Output of a DFT surrogate:

Within ML-r2SCAN+rVV10 shifted to the HSE06 gap, RbCaAl3Si5O16 in P-1 is found to have a birefringence value (Δn) at λ = 589 nm of 0.013.